Properties predicted by machine learning for known or invented materials (not simulated directly).

ML-r2SCAN+rVV10 run on amorphous Ba50Sn34Ga16 oxide (remark: a learned potential made the glass) finished: mean cationic coordination number ⟨CN⟩ = 5.8
ML-r2SCAN+rVV10 run on a-Bi₀.₇Mg₀.₃O₀.₆₁N₀.₅ (remark: a learned potential made the glass) finished: mean cationic coordination number ⟨CN⟩ = 4.6
ML-r2SCAN+rVV10 run on a-Si₀.₈₈Al₀.₁₂O₁.₈N₀.₀₉ (remark: a learned potential made the glass) finished: mean cationic coordination number ⟨CN⟩ = 4.0
ML-r2SCAN+rVV10 run on a-ZrO₂-Nb₂O₅ (25.8 mol% Nb₂O₅, balance ZrO₂) (remark: a learned potential made the glass) finished: mean cationic coordination number ⟨CN⟩ = 6.3
ML-r2SCAN+rVV10 run on amorphous Hf62Ni22Ti16 oxide (remark: a learned potential made the glass) finished: mean cationic coordination number ⟨CN⟩ = 6.0
ML-r2SCAN+rVV10 run on a-Al₀.₆₈Sc₀.₃₂O₀.₄₇N₀.₆₈ (remark: a learned potential made the glass) finished: mean cationic coordination number ⟨CN⟩ = 4.5
ML-r2SCAN+rVV10 run on a-SiO₂-Al₂O₃-PbO (20.9 mol% PbO and 9.9 mol% Al₂O₃, balance SiO₂) (remark: a learned potential made the glass) finished: mean cationic coordination number ⟨CN⟩ = 4.2
ML-r2SCAN+rVV10 run on a-PbO-TeO₂-BaO-Bi₂O₃ (20.2 mol% TeO₂, 13.8 mol% BaO and 6.4 mol% Bi₂O₃, balance PbO) (remark: a learned potential made the glass) finished: mean cationic coordination number ⟨CN⟩ = 4.4